Estimates, from a fitted model

ML-estimated Debye θ [K]:
GdCoGe<sub>3</sub> (gadolinium cobalt germanide) | 320
YbAlP (ytterbium aluminum phosphide) | 320
NaTeRh | 210
Dy-Cu-Fe compound Dy<sub>3</sub>Cu<sub>4</sub>Fe<sub>4</sub> | 260
Zr6RhBi2 (P-62m) | 260
TmHf2Bi | 190
PdSi<sub>2</sub>As<sub>2</sub> | 330
Dy-Pd-Ga compound DyPdGa<sub>2</sub> | 300
TbPt₁.₃₄Zn₀.₆₆ | 220
Ba<sub>0.92</sub>Ni<sub>4</sub>Sb<sub>3.8</sub>Sn<sub>8.2</sub> | 260
Ce3Sb4B3 | 260
SrTi<sub>1.1</sub>Nb<sub>0.001</sub>O<sub>2.899</sub> (strontium titanium niobium oxide) | 510
Re-Os compound Re<sub>0.72</sub>Os<sub>0.28</sub> | 430
Eu-Ir compound EuIr | 170
Y-Ni-Bi compound YNi<sub>2</sub>Bi | 230
Ho-Zn-Ir compound HoZnIr | 220